Neural-network predictions for possibly hypothetical materials (not first-principles results).

- Pt2Ga3 on Ge(110): ML-r2SCAN with HSE06 band edges (remark: this method failed a lab check) Schottky barrier Φ_n 0.65 eV